Surrogate-model predictions

## diamond cubic Si (Fd-3m), interstitial Si next to interstitial vanadium (V, which isn't a vacancy)
ML-hybrid DFT (HSE06) results
binding energy (positive if they attract) (Si_i(-1) + vanadium_i(0) → Si_i–vanadium_i(-1)): 2.45 eV

## baddeleyite-type hafnia, V_{O}–O_{Hf} center
ML-estimated hybrid DFT (HSE06) results
binding energy (positive if they attract) (Fermi level at the host's own trapped hole's level): 0.03 eV

## 4H-silicon carbide, Zr_{C}–Al_{C} center
ML-hybrid DFT (HSE06) results
binding energy (positive if they attract) (Al_C(+1) + Zr_C(+2) → Al_C–Zr_C(+3)): 0.85 eV

## c-BN, Se atom occupying a N lattice site adjacent to a Cu atom occupying a B lattice site
ML-estimated hybrid DFT (HSE06) results
remark: shallow levels aren't counted
transition level above valence band (+1/0): 0.78 eV

## theta-aluminum oxide, S_{O}–Nb_{Al} center
estimated hybrid DFT (HSE06) results
binding energy (positive if they attract) (between neutral defects): 0.49 eV

## zinc-blende GaSb (F-43m), Ag on Ga's site next to a vacancy of Sb
estimated hybrid DFT (HSE06) results
remark: shallow levels aren't counted
transition level above valence band (+1/0): 0.18 eV

## beta-silicon nitride, vanadium interstitial adjacent to a carbon dopant on a silicon site
surrogate hybrid DFT (HSE06) results
binding energy (positive if they attract) (C_Si(-2) + vanadium_i(0) → C_Si–vanadium_i(-2)): 3.31 eV

## alpha-quartz germania, Cu_{i}–Al_{Ge} center
estimated hybrid DFT (HSE06) results
remark: shallow levels aren't counted
transition level above valence band (+2/+1): 0.21 eV